Rough figures, taken from calculations and perturbed at random.

The approximate r2SCAN meta-GGA data give the lowest energy found at a separation of 5.45 Å relative to the nearest-neighbor pair (charge state +1) for the C-Sb pair (C_Si–Sb_Si) in diamond cubic Si (#227) as about -0.34 eV.
The table lists the approximate r2SCAN meta-GGA lowest energy found at a separation of 4.57 Å relative to the nearest-neighbor pair (charge state 0) for Al on Zr's site next to F on O's site in monoclinic ZrO2 (P21/c) as 0.46 eV.
System: the Zn-Zn pair (Zn_Ga–Zn_Ga) in InGaZnO₄ (#10, alloy with ordered site occupancy); functional: approximate r2SCAN meta-GGA; lowest energy found at a separation of 4.61 Å relative to the nearest-neighbor pair (charge state -2): about -0.3 eV.
The approximate r2SCAN meta-GGA number for the lowest energy found at a separation of 3.74 Å relative to the nearest-neighbor pair (charge state 0) of the As-Sc pair (As_N–Sc_Ga) in wurtzite GaN is -0.22 eV.
As for the Si-Sn pair (Si_In–Sn_In) in zinc blende InP, the lowest energy found at a separation of 5.91 Å relative to the nearest-neighbor pair (charge state +2) with approximate r2SCAN meta-GGA comes out at about -0.31 eV.
For the Ge-Mo pair (Ge_In–Mo_In) in bixbyite In₂O₃, we find the approximate r2SCAN meta-GGA lowest energy found at a separation of 5.08 Å relative to the nearest-neighbor pair (charge state +4) to be 0.51 eV.
Next is the F-Ga pair (F_O–Ga_In) in bixbyite In₂O₃, where approximate r2SCAN meta-GGA puts the lowest energy found at a separation of 4.98 Å relative to the nearest-neighbor pair (charge state +1) at about 0.31 eV.
Property: lowest energy found at a separation of 4.54 Å relative to the nearest-neighbor pair (charge state +2); system: the S-Sn pair (S_N–Sn_Ga) in wurtzite GaN; approximate r2SCAN meta-GGA value: about -0.5 eV.
For B on Si's site next to N on O's site in HfSiO4 (I41/amd), the lowest energy found at a separation of 4.34 Å relative to the nearest-neighbor pair (charge state -2) expected from approximate r2SCAN meta-GGA is -0.2 eV.
